Estimates for ideal, clean interfaces

Task: estimate the ML-predicted r2SCAN+rVV10 result for a MoTe2(0001) (P63/mmc)/ZnTe(110) (F-43m) stack.
Answer: work of separation 0.2 J/m²

Q: What does ML-predicted r2SCAN+rVV10 give for Cmcm NaAlF4(010) on P4/nmm WO3(001)?
A: The work of separation is 0.2 J/m².